# Machine-learning estimates for possibly hypothetical materials

At the ML-r2SCAN+rVV10 with HSE06 band edges level, a film of PbF4 (001) on BeTe (110) shows a valence offset (film less substrate) of -3.47 eV.
At the ML-r2SCAN+rVV10 level, a-Si0.64Al0.36O0.576N0.829 (remark: a learned potential made the glass) shows a formation energy of -1.87 eV/atom.